Values estimated by a neural network for materials that may not exist (not simulated directly)

ML-HSE06 hybrid DFT predicts that copper substituting for silicon in SiCO4 [I-4] (remark: further charges may be stable) has a transition level above valence band (+1/0) of 0.9 eV.